Estimates for ideal, clean interfaces

estimated r2SCAN+rVV10 predicts that P6222 NbSi2(0001) on P42/mnm SnO2(100) (remark: this method failed a lab check: work of separation) has a work of separation (WoS) of 2.2 J m⁻².
estimated r2SCAN+rVV10 gives hcp Os (0001) grown on anti-ThCr2Si2-type Gd2BiO2 (001) a work of separation (WoS) of 3.4 J m⁻².
estimated r2SCAN+rVV10 predicts that orthorhombic LaYO3 (100) grown on orthorhombic Ag2SO4 (011) has a work of separation (WoS) of 1.4 J m⁻².
estimated r2SCAN+rVV10 gives cubic FeNi3 (110) grown on monoclinic Te2O5 (001) (remark: this method failed a lab check: work of separation) a work of separation (WoS) of 2.3 J m⁻².
estimated r2SCAN+rVV10 gives P6/mmm LaGa2(10-11) on Fddd TiGe2(111) a work of separation (WoS) of 1.9 J m⁻².
estimated r2SCAN+rVV10 gives α-Ti3SiC2 (0001) grown on cubic RuAl (100) a work of separation (WoS) of 7.2 J m⁻².
estimated r2SCAN+rVV10 predicts that orthorhombic YGe (001) grown on orthorhombic BaAu2P4 (001) (remark: this method failed a lab check: work of separation) has a work of separation (WoS) of 1.8 J m⁻².
estimated r2SCAN+rVV10 predicts that orthorhombic BaPd (111) grown on tetragonal Sr2TiO4 (001) (remark: this method failed a lab check: work of separation) has a work of separation (WoS) of 0.8 J m⁻².
estimated r2SCAN+rVV10 gives Pbcm TlF(100) on P63/mmc WS2(0001) a work of separation (WoS) of 0.3 J m⁻².
estimated r2SCAN+rVV10 gives Fm-3m PbTe(100) on P-1 HfZrO4(001) [baddeleyite (001)] a work of separation (WoS) of 0.6 J m⁻².
estimated r2SCAN+rVV10 predicts that hexagonal VB2 (10-11) grown on orthorhombic Pd3Te2 (010) has a work of separation (WoS) of 1.9 J m⁻².
estimated r2SCAN+rVV10 predicts that rutile RuO2 (100) grown on cubic InSb (110) (remark: this method failed a lab check: work of separation) has a work of separation (WoS) of 1.4 J m⁻².
estimated r2SCAN+rVV10 predicts that Be(0001) on Ti2N(101) (anti-rutile structure) (remark: this method has passed no lab check, and failed one on pairs that react) has an interfacial cleavage energy of 3.2 J m⁻².
estimated r2SCAN+rVV10 gives TaN (10-10) (P-62m) grown on monoclinic Ni3Sn4 (100) a work of separation (WoS) of 3.7 J m⁻².
estimated r2SCAN+rVV10 gives α2-Ti3Al (0001) grown on bcc V (110) a work of separation (WoS) of 4.8 J m⁻².
estimated r2SCAN+rVV10 predicts that I4/m Ti5Te4(110) on R-3m PdCoO2(01-15) has a work of separation (WoS) of 2.6 J m⁻².
estimated r2SCAN+rVV10 gives hexagonal Nb3S4 (11-20) grown on cubic YN (100) (remark: this method failed a lab check: work of separation) a work of separation (WoS) of 1.2 J m⁻².
estimated r2SCAN+rVV10 predicts that L10 MnPt (001) grown on tetragonal HgCdTe2 (001) [zincblende (100)] (remark: this method failed a lab check: work of separation) has a work of separation (WoS) of 1.5 J m⁻².
estimated r2SCAN+rVV10 gives Fm-3m HfO2(110) on Fd-3m MgRh2O4(110) a work of separation (WoS) of 2.4 J m⁻².
estimated r2SCAN+rVV10 gives Pm-3m SmRh(110) on Ibam Ba2ZnAs2(010) (remark: this method failed a lab check: work of separation) a work of separation (WoS) of 1.1 J m⁻².
estimated r2SCAN+rVV10 gives P21/m Ir4Si5(001) on Pm-3m MgAg(111) a work of separation (WoS) of 2.4 J m⁻².
estimated r2SCAN+rVV10 predicts that hexagonal AuSn (0001) grown on tetragonal CaMoO4 (001) (remark: this method failed a lab check: work of separation) has a work of separation (WoS) of 0.4 J m⁻².
estimated r2SCAN+rVV10 gives Na(110) on HfN(001) (rock salt structure) (remark: this method has passed no lab check, and failed one on pairs that react) an interfacial cleavage energy of 0.8 J m⁻².
estimated r2SCAN+rVV10 predicts that cubic Pd3Sn (100) grown on trigonal Sc2C (01-11) has a work of separation (WoS) of 3.3 J m⁻².
estimated r2SCAN+rVV10 gives P63/m Ti3Se4(10-10) on R-3 Mo3Te4(01-12) a work of separation (WoS) of 1.3 J m⁻².
estimated r2SCAN+rVV10 gives trigonal SnSe2 (0001) grown on cubic GaP (110) a work of separation (WoS) of 0.2 J m⁻².
estimated r2SCAN+rVV10 predicts that Fm-3m TiC(100) on P43212 Y2Ge2O7(001) (remark: this method failed a lab check: work of separation) has a work of separation (WoS) of 1.1 J m⁻².
estimated r2SCAN+rVV10 predicts that C15 LuIr2 (100) grown on monoclinic ZrSe3 (001) (remark: this method failed a lab check: work of separation) has a work of separation (WoS) of 1.7 J m⁻².
estimated r2SCAN+rVV10 gives Pm-3m LaMg(110) on I-42d MgSiAs2(100) (remark: this method failed a lab check: work of separation) a work of separation (WoS) of 2.2 J m⁻².
estimated r2SCAN+rVV10 predicts that monoclinic Y2Si2O7 (110) grown on hexagonal BN (0001) has a work of separation (WoS) of 0.3 J m⁻².
estimated r2SCAN+rVV10 gives orthorhombic Nb5B6 (010) grown on cubic MgAu (111) a work of separation (WoS) of 3 J m⁻².
estimated r2SCAN+rVV10 gives cubic BeSe (110) grown on monoclinic Ga2O3 (100) a work of separation (WoS) of 0.3 J m⁻².